Values estimated by a neural network for real and hypothetical materials:

compound & method & VBM of the film relative to the substrate [eV] \\
\hline
C2/m BiSe2(100) on a P6_3mc ZnO(10-10) substrate & ML-r2SCAN+rVV10 with HSE06 band edges & 1.56 \\